## rhombohedral YNiRh4La2 (space group R-3m, #166)
ML-DFT-r2SCAN results
vibrational free energy at 1000 K: -479 meV per atom